Estimated by a model fitted to DFT

compound, space group, case, functional, remark, result
hafnon (HfSiO4), -, one Fe atom in an interstitial position with one La atom in place of a host Si atom as its nearest neighbour, ML-estimated HSE06, -, binding energy associated with La_Si(0) + Fe_i(+3) → La_Si–Fe_i(+3) 1.49 eV
rutile TiO2, P42/mnm, Fe occupying one Ti site immediately neighbouring one Cu atom in place of a host Ti atom, ML-HSE06, -, binding energy (positive if they attract) (Cu_Ti(-1) + Fe_Ti(0) → Cu_Ti–Fe_Ti(-1)) 0.31 eV
"zircon, ZrSiO4", -, P_Si-Ti_Zr pair, surrogate HSE06, -, binding energy (positive if they attract) (between neutral defects) 2.57 eV
β-Ga2O3, -, Al_Ga-Ni_i pair, ML-predicted HSE06, shallow levels aren't counted, location of ε(+2/+1) above the valence band edge 2.5 eV
zinc-blende SiGe, -, "P on Si's site next to Pt on Si's site, an ordered alloy", ML-predicted HSE06, -, binding energy (positive if they attract) (Fermi level at mid-gap) 0.37 eV
hexagonal La2O3, P-3m1, Sr-on-La substitution immediately neighbouring substitutional I on the O site, ML-HSE06, shallow levels aren't counted, transition level above valence band (+2/0) 1.1 eV
zinc-blende GaAs, -, Ga monovacancy immediately neighbouring Al substituting for Ga, surrogate HSE06, shallow levels aren't counted, E(0/-1) − E_VBM 0.24 eV
fluorite-type NiSi2, -, Sc_Ni–V_Ni pair, surrogate r2SCAN, -, diffusion barrier 3.23 eV
bixbyite In2O3, -, Li on In's site next to Te on O's site, ML-HSE06, shallow levels aren't counted, distance of the +4/+2 level below the conduction band 1.45 eV
wurtzite ZnO, P63mc, nearest-neighbor pair of phosphorus in place of one oxygen atom and boron in place of one zinc atom, ML-estimated HSE06, -, complex binding energy for total charge 0 1.43 eV
wurtzite AlN, P63mc, Fe occupying one Al site with an extra Cr atom between lattice sites as its nearest neighbour, estimated HSE06, -, defect-pair binding energy for Fe_Al(-1) + Cr_i(0) → Fe_Al–Cr_i(-1) 1.05 eV
InGaZnO4, P2/m, "Re_Zn substitutional defect next to Sn substituting for In, an ordered alloy", estimated HSE06, -, binding energy associated with Re_Zn(+2) + Sn_In(+1) → Re_Zn–Sn_In(+3) -0.63 eV
"Hf0.5Zr0.5O2 in hafnia's polar orthorhombic form, with Hf and Zr in alternate (001) planes", -, nearest-neighbour pair of a single Si atom replacing Zr and interstitial N, ML-predicted HSE06, shallow levels aren't counted, ε(+5/+3) referenced to the valence band edge 1.04 eV
hexagonal BN, -, silicon on the boron site beside substitutional phosphorus on the boron sublattice, estimated HSE06, -, binding energy for E_F pinned at the valence band's top -1.83 eV
c-Si, -, Ag on Si's site next to Al on Si's site, ML-predicted HSE06, shallow levels aren't counted, thermodynamic charge transition level (0/-1) from the valence band 0.62 eV
LaAlO3, R-3c, "interstitial S atoms [-2], rhombohedral", ML-predicted r2SCAN, -, activation energy for migration 1.3 eV